Estimates, from a fitted model

# ML-estimated Debye characteristic temperature [K]; ML-estimated melting point [kelvin]
Cu2 Ge2 Li1 is 320, 979
Fe₁₀.₇₂Mg₃.₂₈Sn₇ is 340, 1311
Ge1 In5 Sc1 is 180, 761
S2 Sc1 Ta1 is 380, 2090
Ce2 Cr12 Ge3 Rb2 S25 is 340, 1493
SrCu₂As₁.₆₂Sb₀.₃₈ is 230, 1243
Co1 Cu1 Dy1 Ge2 is 350, 1536
Cr2Ni3S2 is 370, 1346